Rough figures, taken from calculations and perturbed at random.

Here the transition level ε(2-/-) measured from the VBM for the Mg–vacancy complex (Mg(Ga)–V(Ga)) in monoclinic Ga2O3 (remark: Mg_Ga–v_Ga(-1) has rearranged away from the named sites; Mg_Ga–v_Ga can rearrange into a lower defect) is given by approximate PBE0 as about 1.9 eV.
Method: approximate DFT-HSE06; property: metastable transition level ε(-/0) measured down from the CBM; structure: interstitial H in alpha-GaN; value: about 1.32 eV.
The lowest site segregation energy ΔE_seg obtained with approximate DFT-r2SCAN for Nb in Ru at 600 K is about -0.63 eV.
Modelling cubic InAs(100) with a tetragonal AgLaOS(001) overlayer with approximate r²SCAN+rVV10 with HSE06 band edges, one finds that the valence band offset (AgLaOS relative to InAs) is about -0.7 eV.
